Surrogate-model predictions

{"formula": "monoclinic HfO2", "sg": "P21/c", "case": "interstitial Cu next to interstitial H", "xc": "ML-predicted HSE06", "remark": "shallow levels aren't counted", "transition level ε(3+/2+) measured from the VBM [eV]": 2.06}